| Crystal | Symmetry | System | Method | Remark | Result |
|---|---|---|---|---|---|
| Ba$_{x}$Ca$_{1-x}$TiO$_{3}$ (x = 0.5)/Na$_{x}$Ag$_{1-x}$SbO$_{3}$ (x = 0.5) heterostructure grown on CaTiO$_{3}$(001) | - | - | an ML model of a dielectric-dependent hybrid+SOC | this method failed a lab check | electron barrier from the first layer into the second -1.37 eV |
| SbGa7 | P63/mcm | - | ML-MS2 | - | formation energy 0.13 eV/atom |
| tetragonal H$_{3}$AuO$_{3}$ | P4$_{2}$/mnm, #136 | - | ML-r2SCAN meta-GGA | - | hole mass 2.72 m_e |
| tetragonal MoInGe$_{2}$P$_{4}$ | I$\bar{4}$2m, #121 | - | ML-HSE06+D3 | without LO-TO splitting | highest zone-center phonon frequency 407 cm-1 |
| cubic ScAuSi | F$\bar{4}$3m, #216 | V$_{Si}$ | ML-HSE06 hybrid DFT | further charges may be stable | transition level above valence band (+1/0) 0.16 eV |
| Li12Zn6Ir | R-3 | (11-20) surface | ML-r2SCAN meta-GGA | - | work function 2.87 eV |
| bilayer HfSe3 | - | - | ML-r2SCAN+rVV10 | this method failed a lab check | work of separation 0.339 J/m² |
| cubic Na$_{2}$Se (sodium selenide) | Pn$\bar{3}$m, #224 | (1 1 0) surface plane | ML-r2SCAN+rVV10 | - | ionization energy 4.18 eV |
| I-42d AgAlSe2(110) on P42/mnm MnF2(100) | - | - | ML-r2SCAN+rVV10 | this method failed a lab check | work of separation 0.68 J/m² |
| MgO/In0.0625Al0.9375N on ZnO(0001) | - | - | ML-HSE06+SOC | this method failed a lab check | electron barrier from the first layer into the second -0.11 eV |
| cubic NiIr$_{3}$ | Pm$\bar{3}$m, #221 | - | ML-r2SCAN meta-GGA | - | mean linear thermal expansion at 300 K 8.2 ppm/K |
| Pbam Bi2Al4O9(100) on F-43m InP(110) | - | - | ML-r2SCAN+rVV10 with HSE06 band edges | - | valence offset (film less substrate) -1.65 eV |
| tetragonal Bi$_{2}$Ge$_{4}$O$_{11}$ | P4$_{2}$/m, #84 | - | ML-r2SCAN meta-GGA | - | hole mass 4.4 m_e |
| C19H13N | C2/c | - | ML-r2SCAN+rVV10 | - | bulk modulus 12.0 GPa |
| AgMg(110) on Li-ended LiAlO2(101) (γ-LiAlO2 structure) | - | - | ML-r2SCAN+rVV10 with HSE06 band edges | - | electron barrier 1.99 eV |
| a-In$_{2}$O$_{3}$–Al$_{2}$O$_{3}$–SnO$_{2}$–Y$_{2}$O$_{3}$ (26.8 mol% In$_{2}$O$_{3}$, 23.6 mol% Al$_{2}$O$_{3}$, 42.5 mol% SnO$_{2}$, 7.1 mol% Y$_{2}$O$_{3}$) | - | - | ML-r2SCAN meta-GGA | a learned potential made the glass | static dielectric constant 13.9 |